Surrogate-model predictions

Crystal & Space group & Case & Theory & Result \\
\hline
β-Ga2O3 & - & substitutional Si on the O site adjacent to substitutional Zn on the Ga site & surrogate HSE06 & binding energy (positive if they attract) (between neutral defects) 2.11 eV \\
wurtzite ZnO & P63mc & Ga_Zn substitution next to Sr at a Zn site & surrogate HSE06 & binding energy of the pair in charge state +1 0.05 eV \\